Estimates for ideal, clean interfaces

| crystal | method | remark | work of separation [J/m²] |
|---|---|---|---|
| Fm-3m NdTe(100) on P-3m1 Ag2F(01-11) | ML-r2SCAN+rVV10 | - | 1.66 |
| SmRh (110) grown on YCu5 (10-10) | ML-r2SCAN+rVV10 | - | 2.86 |
| R-3m La2GeI2(0001) on F-43m InAs(111)A | ML-r2SCAN+rVV10 | - | 0.22 |
| WB (001) grown on LaZn (111) | ML-r2SCAN+rVV10 | - | 2.85 |
| NbC (100) grown on IrGe4 (10-11) | ML-r2SCAN+rVV10 | - | 1.77 |
| NiAl (110) grown on BiScO3 (010) | ML-r2SCAN+rVV10 | this method failed a lab check: work of separation | 1.76 |
| In (101) on a B-terminated aluminium diboride-structured NbB2 (0001) substrate | ML-r2SCAN+rVV10 | this method has passed no lab check, and failed one on pairs that react | 1.79 |
| Hf2Si (211) grown on RbLuSe2 (0001) | ML-r2SCAN+rVV10 | this method failed a lab check: work of separation | 0.32 |
| P63/mmc Nb2GaC(0001) on C2/m TaSb2(10-1) | ML-r2SCAN+rVV10 | - | 2.64 |
| Al(001) on Ti-ended Ti2AlC(0001) (211 MAX structure) | ML-r2SCAN+rVV10 | this method has passed no lab check, and failed one on pairs that react | 4.08 |
| Pt (111) grown on FeAl6 (001) | ML-r2SCAN+rVV10 | - | 5 |
| P63/mmc Zr(0001) on Im-3m V(111) | ML-r2SCAN+rVV10 | - | 4.07 |
| LaPt2 (110) grown on Ba3V2O8 (01-12) | ML-r2SCAN+rVV10 | this method failed a lab check: work of separation | 1.32 |
| NbIr (110) grown on WB (001) | ML-r2SCAN+rVV10 | - | 5.33 |
| Cu3Al (021) grown on TiAl (101) | ML-r2SCAN+rVV10 | - | 3.36 |
| F-43m GaAs(110) on Fm-3m KBr(110) | ML-r2SCAN+rVV10 | - | 0.25 |